ML-r2SCAN+rVV10 with HSE06 band edges gives the hexagonal MoS₂ (0001)/cubic CdSe (110) heterojunction a conduction offset (film less substrate) of 0.47 eV.
ML-r2SCAN+rVV10 with HSE06 band edges predicts that the cubic Cs₂PtCl₆ (111)/rhombohedral BaSnF₆ (11-20) heterojunction has a conduction offset (film less substrate) of -1.20 eV.
ML-r2SCAN+rVV10 with HSE06 band edges gives the cubic ZnAl₂O₄ (111)/tetragonal Ba₂SnO₄ (001) heterojunction a conduction offset (film less substrate) of 1.37 eV.
ML-r2SCAN+rVV10 with HSE06 band edges gives the orthorhombic MgGeN₂ (100)/tetragonal MnF₂ (100) heterojunction, lattice match 2 a conduction offset (film less substrate) of -0.56 eV.
ML-r2SCAN+rVV10 with HSE06 band edges gives P21/m ZrS3(001) on F-43m BP(110) a conduction offset (film less substrate) of -0.70 eV.
ML-r2SCAN+rVV10 with HSE06 band edges gives the cubic Na₂S (111)/ferroelectric orthorhombic HfO₂ (100) heterojunction a conduction offset (film less substrate) of -0.23 eV.
ML-r2SCAN+rVV10 with HSE06 band edges predicts that the zinc-blende ZnTe (110)/cubic GaAs (100) heterojunction, lattice match 2 has a conduction offset (film less substrate) of 0.55 eV.
ML-r2SCAN+rVV10 with HSE06 band edges gives the B1 NaI (100)/cubic ScNiSb (100) heterojunction a conduction offset (film less substrate) of 0.38 eV.